Calculated results with some random noise added

crystal  symmetry  case  theory  remark  result
cubic Sc2O3  Ia-3  O vacancy paired with the O vacancy  approximate HSE06  -  transition level above valence band (+4/+3) 2.81 eV
wurtzite BeO  -  1NN complex of a single Li atom replacing Be with substitutional F on the O site  approximate HSE06  -  transition level above valence band (0/-2) 9.24 eV
Hf0.5Zr0.5O2 in hafnia's polar orthorhombic form, with Hf and Zr in alternate (001) planes  -  Sc on Hf's site next to Y on Zr's site  approximate HSE06  the host may rearrange around Sc_Hf–Y_Zr(+1)  position of the +1/0 level above the VBM 0.49 eV
bulk 2H-MoS2  -  substitutional niobium on the molybdenum sublattice next to a P_S substitution  approximate HSE06  -  energy released by the reaction Nb_Mo(-1) + P_S(-1) → Nb_Mo–P_S(-2) -0.82 eV
monoclinic HfO2  P21/c  vacant O site beside a vacant Hf site  approximate HSE06  v_Hf–v_O(-4) may not be converged; v_Hf–v_O(-5) may not be converged; at or just beyond a band edge in HSE06  -4/-5 charge-state transition energy above the VBM 6.06 eV
alpha-quartz SiO2  P3221  complex of S at an O site and a K atom at an interstitial site  approximate HSE06  S_O–K_i(+1) is lower with its parts further apart; the host may rearrange around S_O–K_i(-1)  (+1/-1) level measured from the valence band maximum 6.24 eV
3C-SiC  F-43m  O_C-P_Si complex  approximate HSE06  -  association energy for O_C(+2) + P_Si(+1) → O_C–P_Si(+3) -1.92 eV
bixbyite In2O3  Ia-3  Hf_In substitution paired with substitutional Mg on the In sublattice  approximate HSE06  -  binding energy at E_F = the conduction band's bottom 0.61 eV
zinc-blende GaP  -  nearest-neighbour configuration of one H atom in an interstitial position and a vacancy left by a missing P atom  approximate HSE06  v_P–H_i can rearrange into a lower defect; v_P can rearrange into a lower defect  binding energy for E_F pinned at the valence band's top 0.84 eV
A-La2O3  -  Hf on La's site next to a vacancy of O  approximate HSE06  -  ε(+1/-2) − E_V 5.47 eV
AlN  P63mc  interstitial chromium diffusion, wurtzite, charge +3, unpaired electrons: 3  approximate r2SCAN  -  rate-limiting migration barrier (within the (0 0 1) plane) 2.48 eV
diamond-cubic Ge  -  nearest-neighbour configuration of one Ga atom in place of a host Ge atom and one S atom in place of a host Ge atom  approximate HSE06  -  equilibrium binding energy at mid-gap 0.96 eV